Machine-learning estimates, not calculations

Crystal  Theory  Remark  Work of separation [J/m²]
Ca3PN (110)/MnF2 (100) junction  ML-estimated r²SCAN+rVV10  -  1.34
YPtSb (110)/trigonal SiO2 (01-11) junction  ML-estimated r²SCAN+rVV10  -  1.89
β-Co (100)/VFeSb (110) junction  ML-estimated r²SCAN+rVV10  this method failed a lab check: work of separation  3.55
VTc (110)/CuScS2 (11-20) junction  ML-estimated r²SCAN+rVV10  this method failed a lab check: work of separation  2.43
Li (110)/MnIr (112) junction  ML-estimated r²SCAN+rVV10  -  2.71
Ti3AlC (111)/AlAs (110) junction  ML-estimated r²SCAN+rVV10  this method failed a lab check: work of separation  2.3
TiRu (100)/CuAu3 (111) junction  ML-estimated r²SCAN+rVV10  -  3.72
R-3c Ga2O3(0001) on Pnma BaH2(100)  ML-estimated r²SCAN+rVV10  -  1.66
MoSi2 (110)/K2PdCl4 (111) junction  ML-estimated r²SCAN+rVV10  this method failed a lab check: work of separation  1.4
Pm-3m AuZn(110) on I4/mcm W5Si3(110)  ML-estimated r²SCAN+rVV10  -  3.2
ScS (100)/zinc-blende BN (110) junction  ML-estimated r²SCAN+rVV10  this method failed a lab check: work of separation  1.47
In (110)/Ta2O5 (110) junction  ML-estimated r²SCAN+rVV10  this method failed a lab check: work of separation  0.81
RuSi (100)/YPtSb (100) junction  ML-estimated r²SCAN+rVV10  -  2.74
Fm-3m Pt(111) on P4/mmm NbIr(100)  ML-estimated r²SCAN+rVV10  -  5.3
Ir3Si4 (100)/Ni3Sn4 (100) junction  ML-estimated r²SCAN+rVV10  -  2.85
ZrAl3 (001)/Ti2GaN (0001) junction  ML-estimated r²SCAN+rVV10  -  4.12
HfSiO4 (110)/ErNiSb (110) junction  ML-estimated r²SCAN+rVV10  -  1.42
WB2 (0001)/FePt (101) junction  ML-estimated r²SCAN+rVV10  -  4.98
SrCN2 (01-12)/SiGe (110) junction  ML-estimated r²SCAN+rVV10  -  1.23
Ni3Sn4 (20-1)/body-centered cubic W (110) junction  ML-estimated r²SCAN+rVV10  -  3.51
CaZn2P2 (0001)/CaI2 (0001) junction  ML-estimated r²SCAN+rVV10  -  0.22
P21/c SrBiO3(010) on I4/mcm SrS2(112)  ML-estimated r²SCAN+rVV10  -  1.35
NiB (010)/SiC2N4 (100) junction  ML-estimated r²SCAN+rVV10  this method failed a lab check: work of separation  0.82
Ti8C5 (0001)/Sc2O2S (0001) junction  ML-estimated r²SCAN+rVV10  this method failed a lab check: work of separation  3.09
I41/amd YSi2(103) on R-3m CaGa2As2(10-14)  ML-estimated r²SCAN+rVV10  this method failed a lab check: work of separation  0.97
Sr (001) bonded to N-terminated TaN (11−21) (ε-TaN structure)  ML-estimated r²SCAN+rVV10  this method has passed no lab check, and failed one on pairs that react  2.21
R-3m Ba3P2O8(0001) on P4/nmm Bi2OS2(001)  ML-estimated r²SCAN+rVV10  -  0.34
Cu3Ge (001)/Pd7Se2 (001) junction  ML-estimated r²SCAN+rVV10  -  2.52
Ibam SiSe2(110) on Fm-3m LiF(100)  ML-estimated r²SCAN+rVV10  -  0.18
Pnma TiB(101) on Pm-3n Nb3Pt(110)  ML-estimated r²SCAN+rVV10  -  5.36
Au (111)/Ti4O5 (101) junction  ML-estimated r²SCAN+rVV10  -  3.1
NbIr3 (100)/NiSi (001) junction  ML-estimated r²SCAN+rVV10  -  4.63